Estimates for ideal, clean interfaces

Crystal	Method	Remark	Work of separation (WoS) [J/m^2]
cubic SiGe(110) on a hexagonal TlInS2(10-12) substrate	ML-predicted r²SCAN+rVV10	-	1.33
hexagonal La(0001) on a hexagonal Re(0001) substrate	ML-predicted r²SCAN+rVV10	-	3.35
cubic LaS(100) on a trigonal BaSb2O6(11-20) substrate	ML-predicted r²SCAN+rVV10	this method failed a lab check: work of separation	2.75
tetragonal Zr2Si(001) on a cubic Co2FeAl(100) substrate	ML-predicted r²SCAN+rVV10	-	5.16
Pm-3m Na3OCl(100) on I4/mmm Ba2HfS4(001)	ML-predicted r²SCAN+rVV10	-	0.65
orthorhombic Pd3S(001) on a tetragonal CuAlS2(110) substrate	ML-predicted r²SCAN+rVV10	this method failed a lab check: work of separation	1.29
P-6m2 ZrTe(11-20) on C2/m Sr2Ru3O10(100)	ML-predicted r²SCAN+rVV10	-	3.66
rhombohedral PdCoO2(01-15) on a monoclinic TiS3(001) substrate	ML-predicted r²SCAN+rVV10	this method failed a lab check: work of separation	1.21